Estimates from a network trained on simulations for materials that may not exist (not simulated directly)

[ML-HSE06 with spin–orbit coupling] GaP0.875As0.125/AlP0.75As0.25 heterojunction on GaAs(001) (remark: this method failed a lab check): hole barrier from the first layer into the second = 0.57 eV
[ML-HSE06 with spin–orbit coupling] Ga0.625In0.375As/Al0.25In0.75P heterojunction on GaSb(001) (remark: this method failed a lab check): hole barrier from the first layer into the second = 0.47 eV
[ML-HSE06 with spin–orbit coupling] Al0.75In0.25As/GaSb0.375As0.625 heterojunction on InAs(001) (remark: this method failed a lab check): hole barrier from the first layer into the second = -0.62 eV
[ML-HSE06 with spin–orbit coupling] InP/Al0.3125In0.6875As heterojunction on GaSb(110) (remark: this method failed a lab check): hole barrier from the first layer into the second = -0.21 eV